Formula	Symmetry	Functional	Result
RuCs$_2$F$_6$	P-3m1, no. 164	ML-DFT (r2SCAN)	distance to the next valence band of its spin 0.662 eV
GaCrFeIr	Pmmm	ML-DFT (r2SCAN)	states at Fermi level with spin-orbit coupling 0.455 per eV per atom
Cs2LaCuBr6	P-3m1	ML-hybrid DFT (HSE06)	estimated least direct gap with spin-orbit coupling 3.79 eV
PtPd$_8$S$_2$	C2/m, no. 12	ML-DFT (r2SCAN)	interband ε2 (3 eV) 12.1
Ti2CrNiAl2Ga2	C2/m	ML-DFT (r2SCAN)	spin polarisation at Fermi level -7 %
cesium calcium hydride	Pnma, no. 62	ML-r2SCAN+rVV10	density 2.92 g/cm³
AuRhMg$_2$	Cmcm, no. 63	ML-DFT (r2SCAN)	reflectance (650 nm) 60.4 %
V$_7$Sm$_3$Na$_3$Rb$_3$K$_6$O$_{28}$	P-3m1, no. 164	ML-r2SCAN, of the electrons alone, at long wavelengths	birefringence 0.022